Surrogate-model predictions

Calculations on a nearest-neighbor pair of a Cu_i interstitial and a Ti_Hf substitution in monoclinic HfO2 with estimated HSE06 (remark: shallow levels aren't counted) yield a +1/0 ionization level above the VBM of 3.34 eV.